Estimates for ideal, clean interfaces

According to ML-predicted r2SCAN+rVV10, an I4₁/amd Mo₂N(100)/Pnnm RuSb₂(010) stack (remark: this method failed a lab check: work of separation) has a separation work of 1.95 J/m2.
According to ML-predicted r2SCAN+rVV10, Al(111) on C(111) (diamond structure) (remark: this method failed its lab check) has an ideal work of separation (W_sep) of 0.78 J/m2.
At the ML-predicted r2SCAN+rVV10 level, a P4₂/mnm Ti₂N(210)/Cmcm LaRh(111) stack shows a separation work of 2.89 J/m2.
According to ML-predicted r2SCAN+rVV10, a Fm3̄m Al(110)/Cmc2₁ Bi₂GeO₅(100) stack (remark: this method failed a lab check: work of separation) has a separation work of 2.39 J/m2.
At the ML-predicted r2SCAN+rVV10 level, Pm-3m Ca3PN(110) on I-42d CuGaSe2(110) shows a separation work of 1.16 J/m2.
According to ML-predicted r2SCAN+rVV10, an I4/mmm Pt₂Si(101)/F4̄3m BeTe(111)A stack (remark: this method failed a lab check: work of separation) has a separation work of 1.58 J/m2.
According to ML-predicted r2SCAN+rVV10, Pmc21 AlGaN2(100) [wurtzite (11-20)] on Fm-3m CdF2(111) has a separation work of 2.07 J/m2.
According to ML-predicted r2SCAN+rVV10, a Fd3̄m LiZn(100)/Fd3̄m ZrMo₂(110) stack has a separation work of 2.71 J/m2.
At the ML-predicted r2SCAN+rVV10 level, a P6₃/mmc Hf₂S(0001)/R3̄m HgIn(101̄4) stack shows a separation work of 2.78 J/m2.
According to ML-predicted r2SCAN+rVV10, Ir(001) on ScN(001) (rock salt structure) (remark: this method failed its lab check) has an ideal work of separation (W_sep) of 2.25 J/m2.
At the ML-predicted r2SCAN+rVV10 level, a P3̄1m Ta₂N(0001)/I4/mmm TiAl₃(001) stack shows a separation work of 4.85 J/m2.
At the ML-predicted r2SCAN+rVV10 level, Fm-3m AcH2(111) on P4/nmm HfSiS(001) shows a separation work of 1.14 J/m2.
According to ML-predicted r2SCAN+rVV10, an I4₁/amd ScPO₄(100)/Ibam SiSe₂(100) stack has a separation work of 0.17 J/m2.
According to ML-predicted r2SCAN+rVV10, a P4/mbm Hf₃Ge₂(100)/P6₃mc CdSe(101̄0) stack (remark: this method failed a lab check: work of separation) has a separation work of 2.03 J/m2.
At the ML-predicted r2SCAN+rVV10 level, a F4̄3m GaAs(111)B/P3̄m1 SrMg₂As₂(0001) stack shows a separation work of 1.27 J/m2.
According to ML-predicted r2SCAN+rVV10, a Pnma GeSe(100)/I4/mmm Bi₂O₂Te(101) stack has a separation work of 0.42 J/m2.
According to ML-predicted r2SCAN+rVV10, MgTiO₃(0001) covered by Y(0001) (remark: this method failed a lab check: a work of adhesion's change between two substrates) has an ideal work of separation (W_sep) of 2.31 J/m2.
According to ML-predicted r2SCAN+rVV10, a Pm3̄n V₃Sb(110)/P6̄2m TaN(101̄0) stack has a separation work of 5.61 J/m2.
At the ML-predicted r2SCAN+rVV10 level, Ti(0001) on B-ended ScB2(11−21) (aluminium diboride structure) (remark: this method has passed no lab check, and failed one on pairs that react) shows an ideal work of separation (W_sep) of 5.29 J/m2.
According to ML-predicted r2SCAN+rVV10, a Fm3̄m Pd(110)/P6/mmm MgB₂(101̄1) stack has a separation work of 3.72 J/m2.
At the ML-predicted r2SCAN+rVV10 level, a Pm3̄m HoMg(100)/Fd3̄m MgIn₂S₄(100) stack (remark: this method failed a lab check: work of separation) shows a separation work of 3.44 J/m2.
According to ML-predicted r2SCAN+rVV10, P-62m CaAgP(0001) on P63mc CdS(10-10) has a separation work of 1.02 J/m2.
At the ML-predicted r2SCAN+rVV10 level, a P3̄m1 SiTe₂(011̄1)/P3̄m1 SrMg₂N₂(0001) stack (remark: this method failed a lab check: work of separation) shows a separation work of 0.6 J/m2.
According to ML-predicted r2SCAN+rVV10, a Pnnm PtGe₂(101)/P4/nmm AgLaOS(001) stack (remark: this method failed a lab check: work of separation) has a separation work of 1.5 J/m2.
At the ML-predicted r2SCAN+rVV10 level, Re-terminated ReB₂(0001) covered by Sr(001) (remark: this method has passed no lab check, and failed one on pairs that react) shows an ideal work of separation (W_sep) of 1.91 J/m2.
According to ML-predicted r2SCAN+rVV10, an Im3̄m Ta(111)/Pnma SnSe(100) stack (remark: this method failed a lab check: work of separation) has a separation work of 2.85 J/m2.
At the ML-predicted r2SCAN+rVV10 level, a Fm3̄m Pd(110)/Fm3̄m NiSi₂(111) stack shows a separation work of 4.17 J/m2.
According to ML-predicted r2SCAN+rVV10, a P4/mmm NbIr(101)/Pnma IrGe(001) stack has a separation work of 3.42 J/m2.
At the ML-predicted r2SCAN+rVV10 level, a P6₃/mmc NiAs(101̄0)/Fd3̄m PrMg₂(110) stack shows a separation work of 2.72 J/m2.
According to ML-predicted r2SCAN+rVV10, a Pm3̄m FeCo(110)/Pbcn W₂C(010) stack has a separation work of 4.61 J/m2.
According to ML-predicted r2SCAN+rVV10, Fm-3m NaBr(100) on P42/mnm CoF2(110) has a separation work of 0.5 J/m2.
According to ML-predicted r2SCAN+rVV10, a Pm3̄m RuAl(110)/Pnma MoO₃(100) stack (remark: this method failed a lab check: work of separation) has a separation work of 1.51 J/m2.